Rough figures, taken from calculations and perturbed at random.

Property: electron barrier from the lower sheet into the upper; system: monolayer SnS$_{2}$ stacked on monolayer In2Se3-oct; approximate r2SCAN+rVV10 with HSE06 band edges value: 0.6 eV.
Here the electron barrier from the lower sheet into the upper for monolayer MoSeS stacked on monolayer ZrSe$_{2}$ is given by approximate r2SCAN+rVV10 with HSE06 band edges as 0.69 eV.
The approximate r2SCAN+rVV10 with HSE06 band edges functional places the electron barrier from the lower sheet into the upper for monolayer PtTeS stacked on monolayer WSeTe (remark: unreliable, as it has next to no gap) at -1.46 eV.
According to approximate r2SCAN+rVV10 with HSE06 band edges, the electron barrier from the lower sheet into the upper for WTeSe on HfNBr equals 0.71 eV.
Note that the approximate r2SCAN+rVV10 with HSE06 band edges electron barrier from the lower sheet into the upper for PtSe2 on SnS2 is 0.98 eV.
Checked the approximate r2SCAN+rVV10 with HSE06 band edges electron barrier from the lower sheet into the upper for monolayer Bi$_{2}$Te$_{2}$S stacked on monolayer PtSeS and got -0.20 eV.
Evaluating the electron barrier from the lower sheet into the upper for arsenene on SnSe with approximate r2SCAN+rVV10 with HSE06 band edges gives 0.0 eV.
What does approximate r2SCAN+rVV10 with HSE06 band edges give for the electron barrier from the lower sheet into the upper of monolayer PbFI stacked on monolayer BiClTe? about 0.47 eV.
When monolayer HfS$_{3}$ stacked on monolayer HfS$_{2}$ is treated with approximate r2SCAN+rVV10 with HSE06 band edges, the electron barrier from the lower sheet into the upper is 0.41 eV.
